Estimated by a model fitted to DFT

* ZrW<sub>2</sub>(110) [Fd-3m] on RuAs<sub>2</sub>(010) [Pnnm]: ML-predicted r2SCAN+rVV10 (remark: this method failed a lab check: work of separation) work of separation 3.87 J/m²
* NbSi<sub>2</sub>(10-10) [P6<sub>2</sub>22] on AgInTe<sub>2</sub>(110) [I-42d]: ML-predicted r2SCAN+rVV10 (remark: this method failed a lab check: work of separation) work of separation 1.6 J/m²
* Ga(010)/tungsten carbide-structured MoC(10−11): ML-predicted r2SCAN+rVV10 (remark: this method has passed no lab check, and failed one on pairs that react) work of separation 2.85 J/m²
* PaIr<sub>3</sub>(110) [Pm-3m] on CdSiAs<sub>2</sub>(110) [I-42d]: ML-predicted r2SCAN+rVV10 (remark: this method failed a lab check: work of separation) work of separation 3.5 J/m²
* ZnSb(001) [Pbca] on CaMg<sub>2</sub>As<sub>2</sub>(0001) [P-3m1]: ML-predicted r2SCAN+rVV10 work of separation 0.56 J/m²
* Fm-3m Co2MnGe(110) on P63/mmc Ti(0001): ML-predicted r2SCAN+rVV10 work of separation 4.93 J/m²
* ZrH<sub>2</sub>(112) [I4/mmm] on ZnWO<sub>4</sub>(010) [P2/c]: ML-predicted r2SCAN+rVV10 (remark: this method failed a lab check: work of separation) work of separation 1.57 J/m²
* P63/mmc Cr2AlC(0001) on Cc Cu2SiS3(010): ML-predicted r2SCAN+rVV10 (remark: this method failed a lab check: work of separation) work of separation 3.1 J/m²
* AgCu<sub>2</sub>PS<sub>4</sub>(010) [Pmn2<sub>1</sub>] on MgCl<sub>2</sub>(0001) [P-3m1]: ML-predicted r2SCAN+rVV10 work of separation 0.23 J/m²
* ScSb(100) [Fm-3m] on GaSb(110) [F-43m]: ML-predicted r2SCAN+rVV10 (remark: this method failed a lab check: work of separation) work of separation 0.72 J/m²
* Fm-3m Pd(100) on Pnma Ru2Si(100): ML-predicted r2SCAN+rVV10 work of separation 4.2 J/m²
* Sr<sub>2</sub>Nb<sub>2</sub>O<sub>7</sub>(010) [Cmc2<sub>1</sub>] on YTaO<sub>4</sub>(010) [P2/c]: ML-predicted r2SCAN+rVV10 work of separation 0.68 J/m²
* P6222 CrSi2(10-10) on Pm-3m Na3OCl(110): ML-predicted r2SCAN+rVV10 work of separation 2.17 J/m²
* RbTbSe<sub>2</sub>(11-20) [R-3m] on GaS(0001) [P6<sub>3</sub>/mmc]: ML-predicted r2SCAN+rVV10 work of separation 0.29 J/m²
* NiGe(101) [Pnma] on PbS(100) [Fm-3m]: ML-predicted r2SCAN+rVV10 (remark: this method failed a lab check: work of separation) work of separation 1.18 J/m²
* TiC(100) [Fm-3m] on BiOF(001) [P4/nmm]: ML-predicted r2SCAN+rVV10 (remark: this method failed a lab check: work of separation) work of separation 0.69 J/m²